Neural-network predictions for possibly hypothetical materials.

When an Y3Mo/a-HfSiO4 stack is calculated with ML-r2SCAN (remark: a learned potential made the glass), the unrelaxed work of separation is 3.0 J/m².
When a Mn3Ru/a-HfO2 stack is calculated with ML-r2SCAN (remark: a learned potential made the glass), the unrelaxed work of separation is 2.5 J/m².
When a Cd3Ti/a-HfO2 stack, interfacial oxygen 2 nm⁻² is calculated with ML-r2SCAN (remark: a learned potential made the glass), the unrelaxed work of separation is 2.6 J/m².
When crystalline Ta3ZrC4 on amorphous Al2O3 is calculated with ML-r2SCAN (remark: a learned potential made the glass), the unrelaxed work of separation is 1.4 J/m².
We ran ML-r2SCAN on crystalline Ti3TcC4 on amorphous ZrO2 (remark: a learned potential made the glass) and found that its unrelaxed work of separation is 1.6 J/m².
We ran ML-r2SCAN on a largely disordered Tl3Ta/a-HfSiO4 stack, interfacial oxygen 7 nm⁻² (remark: a learned potential made the glass) and found that its unrelaxed work of separation is 1.7 J/m².
We ran ML-r2SCAN on a Zr3Hf/a-HfSiO4 stack, interfacial oxygen 7 nm⁻² (remark: a learned potential made the glass) and found that its unrelaxed work of separation is 2.1 J/m².
When a crystalline Nb3HfN4/a-HfO2 stack, interfacial oxygen 7 nm⁻² is calculated with ML-r2SCAN (remark: a learned potential made the glass), the unrelaxed work of separation is 4.4 J/m².
When an AlTc/a-Al2O3 stack is calculated with ML-r2SCAN (remark: a learned potential made the glass), the unrelaxed work of separation is 1.8 J/m².
We ran ML-r2SCAN on a Ru3Mo/a-HfO2 stack (remark: a learned potential made the glass) and found that its unrelaxed work of separation is 2.2 J/m².
When a Tl3Lu/a-SiO2 stack is calculated with ML-r2SCAN (remark: a learned potential made the glass), the unrelaxed work of separation is 0.4 J/m².
When crystalline NbSr on amorphous Al2O3 with 4.5 O/nm² between them is calculated with ML-r2SCAN (remark: a learned potential made the glass), the unrelaxed work of separation is 2.5 J/m².
We ran ML-r2SCAN on an Au3Ba/a-HfO2 stack, interfacial oxygen 4.5 nm⁻² (remark: a learned potential made the glass) and found that its unrelaxed work of separation is 2.6 J/m².
When crystalline OsRh on amorphous HfO2 with 2 O/nm² between them is calculated with ML-r2SCAN (remark: a learned potential made the glass), the unrelaxed work of separation is 1.7 J/m².
We ran ML-r2SCAN on a crystalline NbTaC2/a-SiO2 stack (remark: a learned potential made the glass) and found that its unrelaxed work of separation is 0.9 J/m².
When a crystalline Pd/a-Al2O3 stack is calculated with ML-r2SCAN (remark: a learned potential made the glass), the unrelaxed work of separation is 1.0 J/m².